At the ML-DFT-PBEsol level, the (001) surface of Ca5Si3Ge24 (space group Cmcm) shows an E<sub>vac</sub> − E<sub>F</sub> of 4.2 eV.